Machine-learning estimates for real and hypothetical materials (not simulated directly)

## lanthanum aluminum oxide (LaAlO3) (C2/c), (10-1) surface, from the bulk band edges
ML-HSE06 results
ionization potential (IP): 7.66 eV

## B2 Br8 K1 Tl1 (2-1-13) (R-3), from the bulk band edges
ML-HSE06 results
ionization potential (IP): 7.47 eV

## Ca2 S4 Zr1 (110) (Cmmm), from the bulk band edges
ML-r²SCAN results
ionization potential (IP): 3.79 eV

## cobalt(II) pyrophosphate (Co2P2O7) (C2/c), (31-1) surface, from the bulk band edges
ML-HSE06 results
ionization potential (IP): 8.16 eV